Estimates, from a fitted model

# ML-estimated melting point [K]; ML-estimated bulk modulus [GPa]; ML-estimated formation enthalpy [eV/atom]; ML-estimated volume per atom [Å³]
ScCoC2 1900 188 -0.42 10.40
R-3m AlHg 566 63 -0.06 19.73
As4Te3 708 42.2 -0.06 26.1
CsRbCl2 895 17.1 -2.27 35.8
Pm-3m GdPb2.82In0.18 1105 51 -0.44 28.2
Yb2Si 1453 47.9 -0.59 26.2
CsPtCl3 724 14.4 -1.29 29.5
Hf2Zn 1745 112 -0.21 19.73
OCd3 (Pm-3m, No. 221) 809 66 -0.48 18.10
Ni8Mo3 (C2/m, No. 12) 1630 224 -0.08 11.95
Er3Tl2Sn4Te3I13 882 20.0 -0.91 38.5
Na2YbDySe2S2 1580 48.7 -1.93 23.8
Al5Ir3 1987 199 -0.87 14.44
Dy3Al2Te2I23 621 10.5 -0.84 43.3
SiSb12S20 801 27.3 -0.32 24.4
NbO4 713 32.1 -1.84 14.78
Bi2Si 645 38.7 0.04 29.2
LiCuAs 1077 65 -0.39 15.40
Co21Re2Se6 1300 150 -0.07 12.72
Zn(RuO4)2 666 17.8 -0.86 16.46
YbGe2 1291 69 -0.61 20.8
LiHfSeN 1900 94 -1.65 15.55
CoKr 774 47.6 -0.18 19.56
Tb2Ge4O11 1734 154 -2.61 12.00